Machine-learning estimates, not calculations

1. SiC [F-43m], Hf substituting Si and migrating via a Si vacancy, q = -1, 3C: surrogate r2SCAN long-range migration barrier 4.12 eV